Machine-learning estimates, not calculations

ML-r2SCAN+rVV10 run on NbPd3(101) [I4/mmm]/SnS(100) [Pnma] (remark: this method failed a lab check: work of separation) finished: ideal work of separation (W_sep) = 2.79 J/m^2
ML-r2SCAN+rVV10 run on Tm(0001) [P63/mmc]/RuAl(110) [Pm-3m] finished: ideal work of separation (W_sep) = 3.94 J/m^2
ML-r2SCAN+rVV10 run on AuSn(0001) [P63/mmc]/ZrSi2(010) [Cmcm] finished: ideal work of separation (W_sep) = 2.88 J/m^2
ML-r2SCAN+rVV10 run on YPo(100) [Fm-3m]/RuO2(110) [P42/mnm] finished: ideal work of separation (W_sep) = 3.5 J/m^2
ML-r2SCAN+rVV10 run on film of Os(0001) on TaN-ended ε-TaN-structured TaN(0001) (remark: this method has passed no lab check, and failed one on pairs that react) finished: separation work = 3.46 J/m^2
ML-r2SCAN+rVV10 run on Pt(100) [Fm-3m]/AgLaOS(102) [P4/nmm] (remark: this method failed a lab check: work of separation) finished: ideal work of separation (W_sep) = 2.08 J/m^2
ML-r2SCAN+rVV10 run on Na(100) [Im-3m]/Lu2Si2O7(010) [C2/m] (remark: this method failed a lab check: work of separation) finished: ideal work of separation (W_sep) = 0.94 J/m^2
ML-r2SCAN+rVV10 run on La4Ti3O12(10-14) [R-3]/PdS2(001) [Pbca] finished: ideal work of separation (W_sep) = 0.51 J/m^2
ML-r2SCAN+rVV10 run on Sr(10-11) [P63/mmc]/VN(100) [Fm-3m] finished: ideal work of separation (W_sep) = 1.22 J/m^2
ML-r2SCAN+rVV10 run on ScB12(111) [Fm-3m]/LiNbO2(0001) [P63/mmc] (remark: this method failed a lab check: work of separation) finished: ideal work of separation (W_sep) = 1.54 J/m^2
ML-r2SCAN+rVV10 run on Co(0001) [P63/mmc]/CuS(0001) [P63/mmc] finished: ideal work of separation (W_sep) = 2.69 J/m^2
ML-r2SCAN+rVV10 run on NiMnSb(111) [F-43m]/ZnO(0001)A [P63mc] (remark: this method failed a lab check: work of separation) finished: ideal work of separation (W_sep) = 2.95 J/m^2
ML-r2SCAN+rVV10 run on Cs2HgO2(001) [I4/mmm]/BaHI(001) [P4/nmm] finished: ideal work of separation (W_sep) = 0.16 J/m^2
ML-r2SCAN+rVV10 run on Re(0001) [P63/mmc]/CaF2(111) [Fm-3m] (remark: this method failed a lab check: work of separation) finished: ideal work of separation (W_sep) = 0.5 J/m^2
ML-r2SCAN+rVV10 run on F-43m CdS(110) on Cmm2 V2MoO8(010) finished: ideal work of separation (W_sep) = 0.69 J/m^2
ML-r2SCAN+rVV10 run on Rh(100) [Fm-3m]/SrCl2(111) [Fm-3m] (remark: this method failed a lab check: work of separation) finished: ideal work of separation (W_sep) = 0.74 J/m^2
ML-r2SCAN+rVV10 run on Ti3AlN(100) [Pm-3m]/NbO(110) [Pm-3m] finished: ideal work of separation (W_sep) = 2.27 J/m^2
ML-r2SCAN+rVV10 run on TiGa3(101) [I4/mmm]/ZrSi(010) [Cmcm] finished: ideal work of separation (W_sep) = 2.64 J/m^2
ML-r2SCAN+rVV10 run on Cmcm YGe(001) on Pmn21 AgCd2GaS4(010) (remark: this method failed a lab check: work of separation) finished: ideal work of separation (W_sep) = 1.16 J/m^2
ML-r2SCAN+rVV10 run on Pd2Si(11-21) [P-62m]/Xe(110) [Fm-3m] (remark: this method failed a lab check: work of separation) finished: ideal work of separation (W_sep) = 0.27 J/m^2
ML-r2SCAN+rVV10 run on I4/mcm Fe2B(211) on P-3m1 CaZn2As2(10-11) (remark: this method failed a lab check: work of separation) finished: ideal work of separation (W_sep) = 1.29 J/m^2
ML-r2SCAN+rVV10 run on F-43m AgI(100) on Pbcn AlTaO4(010) finished: ideal work of separation (W_sep) = 0.47 J/m^2
ML-r2SCAN+rVV10 run on P-6m2 TaN(10-10) on F-43m AlSb(111)B (remark: this method failed a lab check: work of separation) finished: ideal work of separation (W_sep) = 0.86 J/m^2
ML-r2SCAN+rVV10 run on Ba4Sb2O(001) [I4/mmm]/ZrO2(100) [Pca21] finished: ideal work of separation (W_sep) = 0.91 J/m^2
ML-r2SCAN+rVV10 run on Pt2Ge(11-21) [P-62m]/InGaSb2(100) [P-4m2] [zincblende (110)] (remark: this method failed a lab check: work of separation) finished: ideal work of separation (W_sep) = 1.57 J/m^2
ML-r2SCAN+rVV10 run on GaP(110) [F-43m]/TiNb3O6(10-11) [R-3] finished: ideal work of separation (W_sep) = 0.87 J/m^2
ML-r2SCAN+rVV10 run on AlInP2(112) [P-4m2] [zincblende (110)]/BaTe2(112) [I4/mcm] finished: ideal work of separation (W_sep) = 0.71 J/m^2
ML-r2SCAN+rVV10 run on Ti3B4(001) [Immm]/IrF3(01-12) [R-3c] (remark: this method failed a lab check: work of separation) finished: ideal work of separation (W_sep) = 3.38 J/m^2
ML-r2SCAN+rVV10 run on Zr9S2(001) [I41/amd]/Ir(100) [Fm-3m] finished: ideal work of separation (W_sep) = 6.13 J/m^2
ML-r2SCAN+rVV10 run on Hf5Ge3(10-10) [P63/mcm]/PrAlO3(01-12) [R-3c] (remark: this method failed a lab check: work of separation) finished: ideal work of separation (W_sep) = 1.91 J/m^2
ML-r2SCAN+rVV10 run on Hf5Ge3(10-10) [P63/mcm]/SrY2O4(001) [Pnma] (remark: this method failed a lab check: work of separation) finished: ideal work of separation (W_sep) = 2.06 J/m^2
ML-r2SCAN+rVV10 run on Cmcm Y3Ge4(001) on P6/mmm CoSn(10-10) finished: ideal work of separation (W_sep) = 2.37 J/m^2